ML estimates for known or invented materials (not first-principles results).

We ran ML-r²SCAN+rVV10 and HSE06 on C8H4MnO4 in P2/c, monoclinic and found that its optical permittivity ε_opt is 3.06.
We ran ML-r²SCAN on ScBeSrBO5 in Cm, monoclinic and found that its optical permittivity ε_opt is 3.46.